Estimates for ideal, clean interfaces

ML-predicted r2SCAN+rVV10 run on TaN(10-10) [P-6m2] on ScN(100) (remark: this method failed a lab check: work of separation) finished: work of separation = 1.1 J/m²
ML-predicted r2SCAN+rVV10 run on ZrTe(10-10) on HfRu(111) finished: work of separation = 2.3 J/m²
ML-predicted r2SCAN+rVV10 run on Ag(100) on MoGe2(101) finished: work of separation = 2.1 J/m²
ML-predicted r2SCAN+rVV10 run on In(101) on an orthorhombic perovskite-structured NaTaO3(010) substrate (remark: this method failed a lab check: a work of adhesion's change between two substrates) finished: work of separation = 0.5 J/m²
ML-predicted r2SCAN+rVV10 run on RaF2(111) on Cu2HgGeS4(110) finished: work of separation = 1.1 J/m²
ML-predicted r2SCAN+rVV10 run on Ag2BaSnS4(001) on CaMg2N2(10-11) finished: work of separation = 0.6 J/m²
ML-predicted r2SCAN+rVV10 run on Ru(10-11) on MgAg(110) finished: work of separation = 3.2 J/m²
ML-predicted r2SCAN+rVV10 run on AlB2(0001) on LaInO3(110) (remark: this method failed a lab check: work of separation) finished: work of separation = 1.5 J/m²
ML-predicted r2SCAN+rVV10 run on Pm-3m MgAu(100) on Pm-3m UO3(100) (remark: this method failed a lab check: work of separation) finished: work of separation = 2.4 J/m²
ML-predicted r2SCAN+rVV10 run on Pt2Ge(10-11) on MnGa(001) finished: work of separation = 3.9 J/m²
ML-predicted r2SCAN+rVV10 run on CuAu(110) on GdTaO4(010) (remark: this method failed a lab check: work of separation) finished: work of separation = 0.8 J/m²
ML-predicted r2SCAN+rVV10 run on hexagonal C(0001) on Nb2O5(001) (remark: this method failed a lab check: work of separation) finished: work of separation = 0.3 J/m²
ML-predicted r2SCAN+rVV10 run on VTc(111) on hexagonal MoTe2(0001) (remark: this method failed a lab check: work of separation) finished: work of separation = 1.6 J/m²
ML-predicted r2SCAN+rVV10 run on Fm-3m Fe3Al(100) on F-43m InP(100) (remark: this method failed a lab check: work of separation) finished: work of separation = 3.1 J/m²
ML-predicted r2SCAN+rVV10 run on TbN(100) on CaAgP(10-10) finished: work of separation = 1.3 J/m²
ML-predicted r2SCAN+rVV10 run on Al3Sc(111) on Ti-ended PbTiO3(100) (tetragonal perovskite structure) (remark: this method failed a lab check: a work of adhesion's change between two substrates) finished: work of separation = 1.5 J/m²
ML-predicted r2SCAN+rVV10 run on CaSnF6(01-12) on MgRh2O4(111) finished: work of separation = 0.9 J/m²
ML-predicted r2SCAN+rVV10 run on CuPd(110) on a molybdenum disilicide-structured WSi2(110) substrate (remark: this method has passed no lab check, and failed one on pairs that react) finished: work of separation = 3.9 J/m²
ML-predicted r2SCAN+rVV10 run on ZrGe(010) on Nb3Te(110) finished: work of separation = 3.9 J/m²
ML-predicted r2SCAN+rVV10 run on ScNi2(100) on Fe3Al(111) finished: work of separation = 4.2 J/m²
ML-predicted r2SCAN+rVV10 run on Ta2Ni(211) on Ag(110) finished: work of separation = 2.9 J/m²
ML-predicted r2SCAN+rVV10 run on Zr3Al3C5(0001) on CsCuO(110) (remark: this method failed a lab check: work of separation) finished: work of separation = 0.6 J/m²
ML-predicted r2SCAN+rVV10 run on Sc(0001) on an Al-terminated 211 MAX-structured Ta2AlC(0001) substrate (remark: this method has passed no lab check, and failed one on pairs that react) finished: work of separation = 3.1 J/m²
ML-predicted r2SCAN+rVV10 run on Pm-3m NiAl(110) on I4/mmm ZrH2(112) finished: work of separation = 2.4 J/m²